Rough figures, taken from calculations and perturbed at random

approximate HSE06 run on MgO (space group #225), defect pair of a Mg-site vacancy and a Mg-site vacancy (remark: v_Mg–v_Mg(0) can rearrange into a lower defect; the host may rearrange around v_Mg–v_Mg(0)) finished: charge-state transition level (0/-2) referenced to the VBM = 1.26 eV
approximate HSE06 run on 4H-SiC, defect pair of P on the C site and Cl on the C site finished: association energy (energy released on pairing) for E_F at midgap = -0.95 eV
approximate HSE06 run on m-HfO2, defect pair of an O-site vacancy and an O-site vacancy finished: association energy (energy released on pairing) for neutral pair from neutral constituents = -0.38 eV
approximate HSE06 run on wurtzite GaN, defect pair of a N interstitial and O on the N site (remark: the host may rearrange around O_N–N_i(+1)) finished: association energy (energy released on pairing) for O_{N}• + N_{i}× -> (O_{N}–N_{i})• = 0.2 eV